Estimated by a model fitted to DFT

Within ML-predicted r2SCAN+rVV10, a rutile IrO2(100)/spinel Co3O4(110) junction (remark: this method failed a lab check: work of separation) is found to have a work of separation of 2.46 J/m².
Within ML-predicted r2SCAN+rVV10, P4/mbm Mo3B2(110) on Pm-3m Ni3Si(111) is found to have a work of separation of 5.28 J/m².
Fm-3m Pt(110) on Pm-3n V3Sb(110) was studied in ML-predicted r2SCAN+rVV10, where its work of separation equals 6.97 J/m².
Within ML-predicted r2SCAN+rVV10, Na(110) on N-ended Ta2N(0001) (ε-Fe2N structure) (remark: this method has passed no lab check, and failed one on pairs that react) is found to have a work of separation of 1.41 J/m².
Pd(001) on WC-ended W2C(110) (ζ-Fe2N structure) was studied in ML-predicted r2SCAN+rVV10 (remark: this method has passed no lab check, and failed one on pairs that react), where its work of separation equals 4.17 J/m².
Within ML-predicted r2SCAN+rVV10, a monoclinic Ga2O3(100)/rhombohedral LaCuO2(01-12) junction is found to have a work of separation of 0.89 J/m².
an orthorhombic ScGe(010)/rhombohedral KLaO2(0001) junction was studied in ML-predicted r2SCAN+rVV10 (remark: this method failed a lab check: work of separation), where its work of separation equals 0.29 J/m².
a tetragonal Nb3B2(100)/monoclinic Ni5Ge3(100) junction was studied in ML-predicted r2SCAN+rVV10, where its work of separation equals 4.42 J/m².